Machine-learning estimates, not calculations

ML-r2SCAN+rVV10 run on film of Na (100) (Im-3m) on CdSe (10-10) (P6₃mc) (remark: this method failed a lab check: work of separation) finished: work of separation = 0.93 J/m²